Estimated by a model fitted to DFT

When a film of K3Bi(0001) on CuInS2(101) is calculated with ML-predicted r2SCAN+rVV10, the ideal work of separation is 0.76 J m-2.
We ran ML-predicted r2SCAN+rVV10 on a film of Al(110) on α-W(110) and found that its ideal work of separation is 4.19 J m-2.
We ran ML-predicted r2SCAN+rVV10 on a film of Nb3Au(100) on Ti5Si3(10-10) and found that its ideal work of separation is 4.02 J m-2.
When a film of BaNb4O6(001) on Si(100) is calculated with ML-predicted r2SCAN+rVV10 (remark: this method failed a lab check: work of separation), the ideal work of separation is 1.38 J m-2.
When a film of ZrC(100) on monoclinic BiVO4(010) is calculated with ML-predicted r2SCAN+rVV10 (remark: this method failed a lab check: work of separation), the ideal work of separation is 1.28 J m-2.
We ran ML-predicted r2SCAN+rVV10 on a film of LiPd(10-11) on BiGaO3(001) (remark: this method failed a lab check: work of separation) and found that its ideal work of separation is 1.45 J m-2.
We ran ML-predicted r2SCAN+rVV10 on a film of VB(001) on Pd20Te7(01-12) and found that its ideal work of separation is 3.45 J m-2.
When a film of Cu3Au(111) on NaTaO3(001) is calculated with ML-predicted r2SCAN+rVV10 (remark: this method failed a lab check: a work of adhesion's change between two substrates), the ideal work of separation is 0.77 J m-2.